ML estimates for materials that may not exist (not first-principles results)

NaMoAsS [R3m] was studied in ML-r2SCAN, where its r2SCAN-calculated ε_inf equals 12.5.
Within ML-r2SCAN, orthorhombic barium strontium lutetium telluride Ba2SrLu6Te12 [Pnma] is found to have a high-frequency dielectric constant ε_∞ of 7.89.
orthorhombic rubidium magnesium manganese fluoride Rb3MgMn2F9 [Pba2] was studied in ML-r²SCAN+U and HSE06, where its high-frequency dielectric constant ε_∞ equals 2.14.
Within ML-HSE06, rhombohedral NaSn2(PSe4)3 [R-3c] is found to have a high-frequency dielectric constant ε_∞ of 6.29.
monoclinic zinc pyrovanadate (Zn2V2O7) [C2/c] was studied in ML-HSE06, where its high-frequency dielectric constant ε_∞ equals 3.77.
Within ML-r²SCAN+rVV10 and PBEsol, monoclinic sodium lithium hafnium telluride Na3LiHf2Te6 [C2/m] is found to have a high-frequency dielectric constant ε_∞ of 9.6.
tetragonal sodium gadolinium yttrium oxide Na2GdYO4 [I-4m2] was studied in ML-r2SCAN, where its r2SCAN-calculated ε_inf equals 3.60.
Within ML-r²SCAN+U and HSE06, V3Fe4Ni5F25 [C2/c] is found to have a high-frequency dielectric constant ε_∞ of 2.50.
Ag2Ga2Te3Se [C2] was studied in ML-r²SCAN and r²SCAN+rVV10, where its high-frequency dielectric constant ε_∞ equals 9.5.
tetragonal zinc gallium sulfide (ZnGa2S4) [I-4] was studied in ML-r2SCAN, where its r2SCAN-calculated ε_inf equals 5.42.
Within ML-HSE06, monoclinic barium aluminum oxide BaAl2O6 [C2/m] is found to have a high-frequency dielectric constant ε_∞ of 2.75.
Within ML-HSE06, ZnTa2N4 [R-3] is found to have a high-frequency dielectric constant ε_∞ of 5.72.
trigonal K2Ga2Sb2O7 [P-3m1] was studied in ML-r2SCAN, where its high-frequency dielectric constant ε_∞ equals 3.11.
Within ML-r2SCAN, orthorhombic scandium gallium nitride ScGa4N5 [Pmn21] is found to have a r2SCAN-calculated ε_inf of 5.73.
Within ML-r2SCAN, Rb3KZn2Sn2 [Pm] is found to have a r2SCAN-calculated ε_inf of 8.5.
Within ML-HSE06, cubic SrLaZnRuO6 [F-43m] is found to have a high-frequency dielectric constant ε_∞ of 5.44.